# Estimates from a network trained on simulations for known or invented materials (not calculations)

ML-r2SCAN+rVV10 run on lithium(110)/Ti-terminated Mn5Si3-type pentatitanium trisilicide (0001) stack (remark: this method failed a lab check) finished: work of interfacial separation per unit area = 1.8 J/m2
ML-r2SCAN+rVV10 run on silver(001)/anti-CdI2-type diniobium carbide (01−11) stack (remark: this method failed a lab check) finished: work of interfacial separation per unit area = 2.5 J/m2
ML-r2SCAN+rVV10 run on Ir(111) on MgSiN2(100) (β-NaFeO2 structure) (remark: this method failed a lab check) finished: work of interfacial separation per unit area = 2.5 J/m2
ML-r2SCAN+rVV10 run on lead(111)/trigonal boria-type boron oxide (01−11) stack (remark: this method failed a lab check) finished: work of interfacial separation per unit area = 0.2 J/m2
ML-r2SCAN+rVV10 run on Ta(110) on VSi2(0001) (C40 structure) (remark: this method failed a lab check) finished: work of interfacial separation per unit area = 4.9 J/m2
ML-r2SCAN+rVV10 run on copper(001)/Ti-terminated 211 MAX-type Ti2GaC(0001) stack (remark: this method failed a lab check) finished: work of interfacial separation per unit area = 4.3 J/m2
ML-r2SCAN+rVV10 run on La(001) on ZnO(10−10) (wurtzite structure) (remark: this method failed a lab check) finished: work of interfacial separation per unit area = 2.4 J/m2
ML-r2SCAN+rVV10 run on platinum(001)/Al-terminated 211 MAX-type vanadium aluminum carbide (0001) stack (remark: this method failed a lab check) finished: work of interfacial separation per unit area = 5.2 J/m2
ML-r2SCAN+rVV10 run on Ni(001) on B-ended ZrB2(0001) (aluminium diboride structure) (remark: this method failed a lab check) finished: work of interfacial separation per unit area = 5.6 J/m2
ML-r2SCAN+rVV10 run on Ga(010) on Al-ended AlB2(10−14) (aluminium diboride structure) (remark: this method failed a lab check) finished: work of interfacial separation per unit area = 1.9 J/m2
ML-r2SCAN+rVV10 run on indium(101)/β-NaFeO2-type magnesium silicon nitride (100) stack (remark: this method failed a lab check) finished: work of interfacial separation per unit area = 1.3 J/m2
ML-r2SCAN+rVV10 run on Ir(111) on Nb-ended Nb2AlC(0001) (211 MAX structure) (remark: this method failed a lab check) finished: work of interfacial separation per unit area = 6.3 J/m2
ML-r2SCAN+rVV10 run on Na(110) on IrO2(110) (rutile structure) (remark: this method failed a lab check) finished: work of interfacial separation per unit area = 2.5 J/m2
ML-r2SCAN+rVV10 run on Sb(0001) on ZnAl2O4(001) (spinel structure) (remark: this method failed a lab check) finished: work of interfacial separation per unit area = 0.4 J/m2
ML-r2SCAN+rVV10 run on platinum(111)/Ti-terminated aluminium diboride-type titanium diboride (0001) stack (remark: this method failed a lab check) finished: work of interfacial separation per unit area = 6.2 J/m2
ML-r2SCAN+rVV10 run on silver(111)/Sc-terminated aluminium diboride-type scandium diboride (11−21) stack (remark: this method failed a lab check) finished: work of interfacial separation per unit area = 1.9 J/m2